Q: What does ML-r²SCAN with HSE06 band edges give for Y at the Ge position in Sc3CuGeS7 (space group #173) (remark: further charges may be stable)?
A: The (−/0) thermodynamic transition level above the valence band edge is 0.33 eV.